# Machine-learning estimates for known or invented materials (not simulated directly)

SnAl<sub>2</sub>O<sub>4</sub> [#40] was studied in ML-r2SCAN with spin–orbit coupling, where its conduction-electron spin splitting equals 0 meV.
DyNa<sub>3</sub>Br<sub>6</sub> [#14] was studied in ML-DD-r2SCANH with spin-orbit coupling (remark: 4f levels left out), where its offset of the lowest direct gap above the band gap computed with DD-r²SCANH equals 0.02 eV.
ZrTaZnSi<sub>2</sub>Rh [#187] was studied in ML-r2SCAN meta-GGA, where its longitudinal wave velocity equals 5.8 km/s.
Within ML-r2SCAN meta-GGA, RuW<sub>2</sub>Ta<sub>8</sub> [#12] is found to have an elastic constant C<sub>66</sub> of 82 GPa.
Within ML-r2SCAN meta-GGA, Sm<sub>3</sub>Cu<sub>4</sub>Sb<sub>6</sub>Mo<sub>3</sub>As<sub>3</sub> [#187] (remark: 4f levels left out) is found to have a predicted fundamental gap including spin–orbit effects of 0.0 eV.
AuNi<sub>3</sub>YB [#191] was studied in ML-r2SCAN meta-GGA, where its transverse speed of sound equals 2.6 km/s.
Ca4PtO6 [R-3c] was studied in ML-r2SCAN meta-GGA, where its A^U equals 0.6.
Within ML-r2SCAN meta-GGA, InCaO<sub>3</sub> [#140] is found to have an ε<sub>2</sub>^inter(3 eV) of 0.32.